non-crystalline 31.6B2O3·47.4BaO·21.1SrO
functional: ML-DFT (r2SCAN)
remark: a learned potential made the glass
total dielectric constant (electronic + ionic): 11

amorphous Al44Si41La15 oxide
functional: ML-DFT (r2SCAN)
remark: a learned potential made the glass
total dielectric constant (electronic + ionic): 9